# Learned estimates of DFT results for possibly hypothetical materials

According to ML-r2SCAN+rVV10, Al10Co3Ni2Se20 in P213 has an E_form of -0.80 eV atom⁻¹.
At the ML-r2SCAN with HSE06 band edges level, titanium on the aluminum site in Ti3Al2Si3O12 in Pna21 (defect formation energy minimized over growth conditions) (remark: further charges may be stable) shows a defect formation energy at mid-gap of 0.45 eV.
At the ML-r2SCAN+rVV10 level, amorphous Bi55Nb45 oxide (remark: a learned potential made the glass) shows a dens. of 6.77 g/cm^3.
At the ML-r2SCAN+rVV10 level, a-Ge0.27Si0.09Se0.64 (remark: a learned potential made the glass) shows a dens. of 4.00 g/cm^3.
According to an ML model of the study of a defect (r2SCAN+rVV10, against HSE06's band edges, with one trapped carrier's self-interaction removed), aluminum at the zinc position in zinc azide in P21/c (remark: further charges may be stable) has a defect formation energy E_f (EF at midgap, most favorable chemical potentials) of 1.30 eV.
At the ML-r²SCAN level, Ga3N2O2F11(100) in C2/c shows an ionization energy of 8.14 eV.
At the ML-HSE level, fluorine at the selenium position in CaSe3 in P-421m (remark: further charges may be stable) shows a charge-state transition level (+/0) referenced to the VBM of 0.51 eV.
At the ML-r2SCAN+rVV10 level, a neutral P vacancy in MgBe2P2 in P-4m2 (P-rich) shows an E_form of 3.67 eV.
At the ML-HSE06 with spin–orbit coupling level, a Si0.75Ge0.15625Sn0.09375/Cd0.25Zn0.75Se heterostructure, pseudomorphic on ZnSe(001) (remark: this method failed a lab check) shows a ΔEc (second layer relative to the first layer) of 0.05 eV.
At the ML-r2SCAN with HSE06's shift level, amorphous Si53Mo47 oxynitride with 13% N (remark: a learned potential made the glass; this method failed a lab check) shows a predicted Tauc bandgap Eg of 3.81 eV.
At the ML-r2SCAN+rVV10 level, Hg3W8Se16(100) in I-43m shows a surface energy per unit area of 0.56 J/m2.
At the ML-r²SCAN level, Al14GeTe7C8 in Pna21 (remark: without LO-TO splitting) shows a maximum zone-center phonon frequency (no LO-TO splitting) of 831 cm^-1.
At the ML-r²SCAN level, TiBaCl6 in P1 shows a static dielectric constant ε0 of 10.5.
According to ML-r2SCAN+U+rVV10, Co3ZrO5(110) in P21/c has a surface energy per unit area of 1.37 J/m2.
At the ML-r2SCAN+rVV10 level, 1L SnO in contact with In (101) shows a rigid work of separation of 0.37 J/m2.
According to ML-HSE06 with spin–orbit coupling, an InP0.375As0.625/InP0.125As0.875 heterostructure, pseudomorphic on AlAs0.625Sb0.375(110) (remark: this method failed a lab check) has a ΔEc (second layer relative to the first layer) of -0.11 eV.
According to ML-GGA-PBEsol, Sr2In3N2 in P2/m has an E_form of -0.48 eV atom⁻¹.
According to ML-r2SCAN+rVV10, Sr3NiP2 in Pnma (temperature: 300) has an average lattice thermal conductivity κL at 300 K without isotope scattering (Boltzmann transport equation, r2SCAN) of 2.01 W m⁻¹ K⁻¹.
At the ML-r²SCAN level, La6RhAu2C in P21/c shows a predicted Eg of 0.00 eV.
At the ML-r²SCAN level, HTi3O2 in P63/mmc shows a bulk modulus B of 188 GPa.
According to ML-r2SCAN+rVV10, MgGa2TeO3 in P1 has a predicted Eg of 1.77 eV.
At the ML-HSE level, an aluminum self-interstitial in Rb3AlSe3 in P21/m (remark: further charges may be stable) shows a charge-state transition level (0/-) referenced to the VBM of 2.64 eV.
According to ML-r²SCAN, Ce2TaAg2Pt8(11-20) in P3m1 has a ΔE_O* (r2SCAN) of -1.55 eV.
At the ML-r²SCAN level, Ca8Mg2Ga in C2/m shows a free-carrier plasma frequency of 2.45 eV.
At the ML-r2SCAN, quasi-harmonic to first order level, calcium diazenide in I4/mmm shows a r2SCAN-calculated average linear thermal expansivity at T = 300 K of 19.3 10⁻⁶/K.
According to ML-r²SCAN, Ca2ScSbO6 in I4/m has an average electron effective mass of 0.65 m₀.
According to ML-r²SCAN, Al8Cd2Sb8Mo2Se3S3(010) in Cm has an ionization energy of 5.00 eV.
At the ML-r²SCAN level, a stack with a mixed oxide of calcium (50%) and gallium (50%) between amorphous SiO2 and amorphous HfO2 (remark: a learned potential made the glass; this method failed a lab check; the HfO2 is largely crystalline) shows a ΔVth of -0.456 V.
According to ML-r2SCAN with HSE06 band edges, a vacancy on the bismuth sublattice in BiSc(BO3)2 in R-3 (defect formation energy minimized over growth conditions) (remark: further charges may be stable) has a defect formation energy at mid-gap of 0.84 eV.
According to ML-r2SCAN+U, Ca4TiO5 in I-4 has an E_form of -3.03 eV atom⁻¹.
At the ML-r²SCAN level, a largely disordered BeIr gate electrode on HfSiO4, with 4.5 interfacial O atoms per nm² (remark: a learned potential made the glass; this method failed a lab check) shows a Φm,eff of 4.85 eV.
At the ML-r²SCAN level, Sc3Co4Pd2In2Sn(100) in Immm shows a surface energy per unit area of 1.58 J/m2.